Formula & Method & Interface energy per unit area [J m⁻²] \\
\hline
Ru2Si on Ge(001) & ML-r²SCAN & 0.80 \\